Q: What does ML-r2SCAN meta-GGA give for YB12 on CdSe(10-10)?
A: The interface energy is 1.55 J/m².